Surrogate-model predictions:

Task: estimate the ML-HSE06+SOC result for the In$_{0.25}$Ga$_{0.75}$As$_{0.125}$P$_{0.875}$–GaAs$_{1-x}$P$_{x}$ (x = 0.875) heterointerface on Al$_{0.75}$Ga$_{0.25}$P(001) (remark: this method failed a lab check).
Answer: barrier height for holes going from In$_{0.25}$Ga$_{0.75}$As$_{0.125}$P$_{0.875}$ to GaAs$_{0.125}$P$_{0.875}$ 0.13 eV

Q: What does ML-HSE06+SOC give for the ZnO–Al$_{x}$Ga$_{1-x}$N (x = 0.9375) heterointerface on AlN(0001) (remark: this method failed a lab check)?
A: The barrier height for holes going from ZnO to Al$_{0.9375}$Ga$_{0.0625}$N is 0.89 eV.

Q: What does ML-HSE06+SOC give for the In$_{x}$Al$_{1-x}$Sb (x = 0.4375)–In$_{x}$Al$_{1-x}$Sb (x = 0.0625) heterointerface on GaSb(001) (remark: this method failed a lab check)?
A: The barrier height for holes going from In$_{0.4375}$Al$_{0.5625}$Sb to In$_{0.0625}$Al$_{0.9375}$Sb is 0.26 eV.

Q: What does ML-HSE06+SOC give for the In$_{0.4375}$Al$_{0.5625}$As$_{0.375}$P$_{0.625}$–AlAs$_{1-x}$Sb$_{x}$ (x = 0.4375) heterointerface on In$_{0.375}$Al$_{0.625}$As(001) (remark: this method failed a lab check)?
A: The barrier height for holes going from In$_{0.4375}$Al$_{0.5625}$As$_{0.375}$P$_{0.625}$ to AlAs$_{0.5625}$Sb$_{0.4375}$ is -0.50 eV.

Task: estimate the ML-HSE06+SOC result for the InAs–GaAs$_{1-x}$P$_{x}$ (x = 0.1875) heterointerface on GaAs(001) (remark: this method failed a lab check).
Answer: barrier height for holes going from InAs to GaAs$_{0.8125}$P$_{0.1875}$ 0.40 eV

Q: What does ML-HSE06+SOC give for the Zn$_{0.3125}$Mg$_{0.6875}$S$_{0.875}$Se$_{0.125}$–Ge heterointerface on InP(110) (remark: this method failed a lab check)?
A: The barrier height for holes going from Zn$_{0.3125}$Mg$_{0.6875}$S$_{0.875}$Se$_{0.125}$ to Ge is -2.27 eV.

Task: estimate the ML-HSE06+SOC result for the Ge–Si$_{1-x}$Ge$_{x}$ (x = 0.84375) heterointerface on Si$_{0.71875}$Ge$_{0.28125}$(001) (remark: this method failed a lab check).
Answer: barrier height for holes going from Ge to Si$_{0.15625}$Ge$_{0.84375}$ 0.17 eV

Q: What does ML-HSE06+SOC give for the In$_{0.75}$Al$_{0.25}$As$_{0.5}$P$_{0.5}$–InP heterointerface on InAs$_{0.375}$P$_{0.625}$(001) (remark: this method failed a lab check)?
A: The barrier height for holes going from In$_{0.75}$Al$_{0.25}$As$_{0.5}$P$_{0.5}$ to InP is 0.11 eV.

Q: What does ML-HSE06+SOC give for In0.1875Ga0.8125As0.1875P0.8125/In0.125Al0.3125Ga0.5625As0.875Sb0.125 on GaAs(001) (remark: this method failed a lab check)?
A: The barrier height for holes going from In$_{0.1875}$Ga$_{0.8125}$As$_{0.1875}$P$_{0.8125}$ to In$_{0.125}$Al$_{0.3125}$Ga$_{0.5625}$As$_{0.875}$Sb$_{0.125}$ is -0.41 eV.

Q: What does ML-HSE06+SOC give for the In$_{0.5}$Ga$_{0.5}$As$_{0.9375}$Sb$_{0.0625}$–Zn$_{x}$Mg$_{1-x}$Se (x = 0.375) heterointerface on In$_{0.9375}$Al$_{0.0625}$P(001) (remark: this method failed a lab check)?
A: The barrier height for holes going from In$_{0.5}$Ga$_{0.5}$As$_{0.9375}$Sb$_{0.0625}$ to Zn$_{0.375}$Mg$_{0.625}$Se is 1.54 eV.

Q: What does ML-HSE06+SOC give for the Hg$_{x}$Cd$_{1-x}$S (x = 0.3125)–Si$_{1-x}$Ge$_{x}$ (x = 0.5) heterointerface on Si$_{0.5}$Ge$_{0.5}$(001) (remark: this method failed a lab check)?
A: The barrier height for holes going from Hg$_{0.3125}$Cd$_{0.6875}$S to Si$_{0.5}$Ge$_{0.5}$ is -1.05 eV.

Q: What does ML-HSE06+SOC give for the In$_{0.25}$Ga$_{0.75}$As$_{0.125}$P$_{0.875}$–Al$_{0.875}$Ga$_{0.125}$As$_{0.1875}$P$_{0.8125}$ heterointerface on In$_{0.1875}$Ga$_{0.8125}$As(110) (remark: this method failed a lab check)?
A: The barrier height for holes going from In$_{0.25}$Ga$_{0.75}$As$_{0.125}$P$_{0.875}$ to Al$_{0.875}$Ga$_{0.125}$As$_{0.1875}$P$_{0.8125}$ is 0.38 eV.

Task: estimate the ML-HSE06+SOC result for the In$_{x}$Ga$_{1-x}$As (x = 0.9375)–In$_{0.375}$Al$_{0.625}$As$_{0.75}$Sb$_{0.25}$ heterointerface on InP(001) (remark: this method failed a lab check).
Answer: barrier height for holes going from In$_{0.9375}$Ga$_{0.0625}$As to In$_{0.375}$Al$_{0.625}$As$_{0.75}$Sb$_{0.25}$ 0.10 eV

Q: What does ML-HSE06+SOC give for the In$_{0.5}$Al$_{0.125}$Ga$_{0.375}$P–MgS$_{1-x}$Te$_{x}$ (x = 0.375) heterointerface on In$_{0.3}$Ga$_{0.7}$As(001) (remark: this method failed a lab check)?
A: The barrier height for holes going from In$_{0.5}$Al$_{0.125}$Ga$_{0.375}$P to MgS$_{0.625}$Te$_{0.375}$ is 0.37 eV.

Q: What does ML-HSE06+SOC give for the In$_{0.1875}$Al$_{0.625}$Ga$_{0.1875}$N–Al$_{x}$Ga$_{1-x}$N (x = 0.125) heterointerface on ZnO(10−10) (remark: this method failed a lab check)?
A: The barrier height for holes going from In$_{0.1875}$Al$_{0.625}$Ga$_{0.1875}$N to Al$_{0.125}$Ga$_{0.875}$N is -0.22 eV.

Q: What does ML-HSE06+SOC give for Si0.78125Ge0.21875/Ge on Si0.6875Ge0.3125(001) (remark: this method failed a lab check)?
A: The barrier height for holes going from Si$_{0.78125}$Ge$_{0.21875}$ to Ge is -0.79 eV.